Zn15BeO16(11-1) surface in Cm, No. 8, from the bulk band edges / ML-HSE06 hybrid DFT / ionization potential (IP) 6.94 eV
Ba4Ti3O10(001) surface in I4/mmm, No. 139, from the bulk band edges / ML-HSE06 hybrid DFT / ionization potential (IP) 3.83 eV
Sr2Sc3CdGa3As8(10-1) surface in P-1, No. 2, from the bulk band edges / ML-r2SCAN+rVV10 / ionization potential (IP) 4.01 eV
Ba5CaP6(10-1) surface in C2/m, No. 12, from the bulk band edges / ML-r2SCAN+rVV10 / ionization potential (IP) 2.94 eV
C3H5KO4(010) surface in P21/c, No. 14, from the bulk band edges / ML-r2SCAN meta-GGA / ionization potential (IP) 6.01 eV
Li5AsO(010) surface in Pna21, No. 33, from the bulk band edges / ML-r2SCAN meta-GGA / ionization potential (IP) 3.13 eV
Na3GaS3(011) surface in P21/c, No. 14, from the bulk band edges / ML-HSE06 hybrid DFT / ionization potential (IP) 5.28 eV
LiAsTeO6 in R3, (2-1-16) surface, from the bulk band edges / ML-HSE06 hybrid DFT / ionization potential (IP) 9.63 eV